Machine-learning estimates, not calculations

With surrogate r2SCAN+rVV10, we obtain for cadmium bromide (0001) covered by Nb5Ge3(110) (remark: this method failed a lab check: work of separation) an ideal work of separation (W_sep) of 0.7 J m⁻².

Calculations on YbPd(111) covered by ScRh3(111) with surrogate r2SCAN+rVV10 yield an ideal work of separation (W_sep) of 3 J m⁻².